Machine-learning estimates, not calculations

ML-r2SCAN+rVV10 run on orthorhombic BaPd (111)/orthorhombic ScGe (010) finished: interface separation energy = 1.35 J/m²
ML-r2SCAN+rVV10 run on hexagonal Ti2AlC (0001)/cubic Ge (111) (remark: this method failed a lab check: work of separation) finished: interface separation energy = 3.41 J/m²
ML-r2SCAN+rVV10 run on B32 LiGa (110)/cubic TbNiSb (100) (remark: this method failed a lab check: work of separation) finished: interface separation energy = 1.65 J/m²
ML-r2SCAN+rVV10 run on cubic SrHg (110)/monoclinic Cu2GeSe3 (010) (remark: this method failed a lab check: work of separation) finished: interface separation energy = 1.83 J/m²